Surrogate-model predictions

Crystal & Space group & System & Theory & Diffusion barrier [eV] \\
\hline
HfO2 & Pca21 & In migration by the vacancy mechanism, polar orthorhombic, on Hf's site, paired with a vacancy of Hf, charge -5 & ML-predicted r2SCAN & 2.42 \\